Machine-learning estimates, not calculations

Al on C's site next to interstitial Co in C (Fd-3m) was studied in ML-predicted HSE06, where its pairing energy (EF = Ev + Eg/2, positive = bound) equals 1.54 eV.
Within estimated HSE06, Ta on La's site next to a vacancy of La in hexagonal La2O3 (P-3m1) is found to have a pairing energy (neutral pair from neutral constituents, positive = bound) of 6.7 eV.